| formula | symmetry | case | method | remark | result |
|---|---|---|---|---|---|
| monoclinic K2Rb3AgRu2F12 | P21/c | - | ML-r2SCAN | - | formation energy with SOC -2.4 eV/atom |
| cubic Sc15VFe8Pt8 | F-43m | - | ML-r2SCAN | - | magnetization M 0.17 Bohr magnetons per atom |
| tetragonal SrZn2SnIn | I4mm | - | ML-r2SCAN | - | product of resistivity and mean free path 22 ×10⁻¹⁶ Ω m² |
| tetragonal Mn3Al2ZnGa14Pd4 | I4/mmm | - | ML-r2SCAN | - | worst-axis resistivity scaling figure of merit ρ_0 × λ 35 ×10⁻¹⁶ Ω m² |
| rhombohedral MgSb2Se4 | R-3m | - | ML-r²SCAN+rVV10 | - | predicted minimum direct energy gap 0.7 eV |
| Zr (10-10) (P63/mmc) on Ac (111) (Fm-3m) | - | - | ML-r²SCAN+rVV10 | - | work function difference (Zr minus Ac) 0.7 eV |
| monoclinic CaSrGaGeN | P21/m | - | ML-r²SCAN+rVV10 | - | Debye temperature from the mean phonon frequency 393 K |
| Hf2Zn6P10Pb3O36 | P312 | - | ML-r2SCAN | - | highest LO frequency of the IR-active modes 1216 cm⁻¹ |
| tetragonal Zn2Pd4PbSb3 | P-4m2 | - | ML-r2SCAN | - | ε_2^inter(3 eV) 11 |
| SrTi5N6 | C2/m | - | ML-r2SCAN | - | mean acoustic wave velocity 5.9 km s⁻¹ |
| Cr16Fe2Te2Pd | Pmm2 | - | ML-r2SCAN | - | mean acoustic wave velocity 3.4 km s⁻¹ |
| hexagonal Na2O2 (sodium peroxide) | P63/mmc | - | ML-r2SCAN | - | conduction-band effective mass parallel to the ab plane 0.9 mₑ |
| trigonal Ra3SrSn2O6 | P-3m1 | - | ML-HSE06 | - | electronic polarizability 31 Å³ per formula unit |
| In3AlP4 | P-43m | Ir on P's site | ML-r²SCAN with HSE06 band edges | further charges may be stable | charge-state transition level (-/0) under the CBM 1.0 eV |
| tetragonal Sr4AuGe | P4/mmm | - | ML-r2SCAN | - | imaginary permittivity ε″ at 633 nm 11 |
| trigonal Sr3CaCrBiO6 | P-3m1 | - | ML-r2SCAN | - | maximum Drude plasma frequency 3.6 eV |
| orthorhombic dicalcium stannide | - | Ca monovacancy, in the growth that favours it most | ML-r²SCAN with HSE06 band edges | further charges may be stable | defect formation energy at the valence band maximum (q = +2) 2.4 eV |
| Sc6SnP2Se3 | C2/m | - | ML-r2SCAN | - | lowest plasma frequency ω_p 2.9 eV |
| monoclinic BaNiSn | P21/c | - | ML-r2SCAN | - | bare Drude plasma energy 1.8 eV |
| cubic Ba2MnH6 | Fm-3m | - | ML-r2SCAN | - | DOS spin polarization at E_F -100 % |
| rhombohedral Y6WO12 | R-3 | - | ML-r2SCAN | - | magnetization M 0.00 Bohr magnetons per atom |
| rhombohedral Dy2Zr3ZnSb9 | R3m | - | ML-r²SCAN+rVV10 | - | ε_2^inter(3 eV) 18 |
| monoclinic YNb3Ga2O12 | P2/c | - | ML-r2SCAN | - | bulk modulus 183 GPa |
| Si2Bi | I4/mmm | - | ML-r2SCAN | - | r.m.s. Fermi speed 11 ×10⁵ m/s |